{"compound": "orthorhombic Na2MnAs2", "space_group": "Ibam", "method": "ML-DFT (r2SCAN)", "d ln M/d ln V": 0.42}